a-As13S82Sc5
functional: ML-r²SCAN+D3
remark: a learned potential made the glass
formation energy per atom: -0.08 eV atom⁻¹

a-Si0.44Al0.38La0.18OxNy (N/(N+O) = 0.33)
functional: ML-r2SCAN meta-GGA
remark: a learned potential made the glass
formation energy per atom: -2.49 eV atom⁻¹

amorphous As35Ge10Se46Te9
functional: ML-r²SCAN+D3
remark: a learned potential made the glass
formation energy per atom: -0.03 eV atom⁻¹

a-As36Se64
functional: ML-r²SCAN+D3
remark: a learned potential made the glass
formation energy per atom: -0.01 eV atom⁻¹

amorphous Si38Mg28Sc25Ti9 oxide
functional: ML-r2SCAN meta-GGA
remark: a learned potential made the glass
formation energy per atom: -3.14 eV atom⁻¹

a-Ga19Se26Te55
functional: ML-r²SCAN+D3
remark: a learned potential made the glass
formation energy per atom: -0.15 eV atom⁻¹

a-Ga23Mg9S68
functional: ML-r²SCAN+D3
remark: a learned potential made the glass
formation energy per atom: -0.58 eV atom⁻¹

a-As20Se49Si19Te12
functional: ML-r²SCAN+D3
remark: a learned potential made the glass
formation energy per atom: -0.18 eV atom⁻¹

a-Si-La-O (cation ratio Si:La = 86:14)
functional: ML-r2SCAN meta-GGA
remark: a learned potential made the glass
formation energy per atom: -3.03 eV atom⁻¹

a-Al0.7Si0.25Sc0.05O1.625
functional: ML-r2SCAN meta-GGA
remark: a learned potential made the glass
formation energy per atom: -3.09 eV atom⁻¹

a-Ga15Ge31S54
functional: ML-r²SCAN+D3
remark: a learned potential made the glass
formation energy per atom: -0.35 eV atom⁻¹

amorphous As13Si21S46Te20
functional: ML-r²SCAN+D3
remark: a learned potential made the glass
formation energy per atom: -0.33 eV atom⁻¹